Estimates, from a fitted model

Columns: ML-estimated bulk modulus [gigapascals]; ML-estimated ΔH_f [eV/atom]; ML-estimated modulus of rigidity [GPa]
TeSiSn, 36.7 -0.11 19
RbPt0.2Si0.8, 19.5 -0.25 9
K3ScF6, 35.7 -3.6 18
PrAl6Ga0.55Ge5.45, 73 -0.24 36
P63mc Rh4SiC4, 212 -0.02 80
LiFe3As, 96 -0.22 45
P-3c1 Zn4Ta2O9, 157 -2.4 58
MgNi, 86 -0.15 40
Ga0.0539In0.4851Nb3Te4, 74 -0.53 35
YbOs4P12, 185 -0.62 100
Dy2Ti2S7, 87 -1.9 41
P63/mmc FeRuPtNi, 227 -0.09 90
Mg3Sb2O7, 130 -2.3 73
SBa(CO3)2, 39.1 -1.9 16
LiCu3C7N7, 25.2 0.25 9
Cs3Fe2I9, 11.0 -1.0 5.6
TiNbTlGa, 127 -0.23 63
K3IN3Cl, 17.4 -1.0 9
FeBrO, 32.6 -1.3 19
Ba0.84La0.16FeO2.833, 133 -2.4 67
P-3m1 Bi0.7425P0.2475Pb0.02Te, 37.6 -0.15 17
EuAgPF, 63 -1.9 32
CrPSe4, 29.3 -0.40 18
O3ScSr, 136 -3.3 65